Estimates from a network trained on simulations for materials that may not exist:

At the ML-r2SCAN level, FeNb4Pt2Ge (space group P4/mmm, No. 123) shows a worst-axis ρ0λ of 20 ×10⁻¹⁶ Ω m².
At the ML-r2SCAN level, La2NiCuC (space group P4/mmm) shows a worst-axis ρ0λ of 15 ×10⁻¹⁶ Ω m².